Surrogate-model predictions

compound  functional  remark  work of separation [J/m²]
Pb (100) with a TaS₃ (102̄) overlayer  ML-predicted r2SCAN+rVV10  -  0.35
ScNbO₄ (010) with an YAg (110) overlayer  ML-predicted r2SCAN+rVV10  this method failed a lab check: work of separation  1.82
TaNi₂ (001) with a V₃B₂ (100) overlayer  ML-predicted r2SCAN+rVV10  -  5.26
SrMg₂Bi₂ (101̄1) with a Rh (111) overlayer  ML-predicted r2SCAN+rVV10  this method failed a lab check: work of separation  1.94
BaBiO₃ (111) with a Dy (101̄1) overlayer  ML-predicted r2SCAN+rVV10  this method failed a lab check: work of separation  4.76
AgGaS₂ (103) with a SrHg (110) overlayer  ML-predicted r2SCAN+rVV10  this method failed a lab check: work of separation  1.68
I4/mcm Mo5Si3(100) on I41/amd LuVO4(110)  ML-predicted r2SCAN+rVV10  this method failed a lab check: work of separation  1.13
P63/mmc Ru(0001) on Fm-3m K2SnCl6(110)  ML-predicted r2SCAN+rVV10  this method failed a lab check: work of separation  0.81
P4/mmm Sr2Nb5O9(001) on Fm-3m BaS(100)  ML-predicted r2SCAN+rVV10  this method failed a lab check: work of separation  0.65
SrMg₂N₂ (101̄1) with an YP (100) overlayer  ML-predicted r2SCAN+rVV10  this method failed a lab check: work of separation  0.71
CoB (110) with a FeB (210) overlayer  ML-predicted r2SCAN+rVV10  -  3.72
Ba₂OTe (001) with a Cs₂SnCl₆ (100) overlayer  ML-predicted r2SCAN+rVV10  -  0.21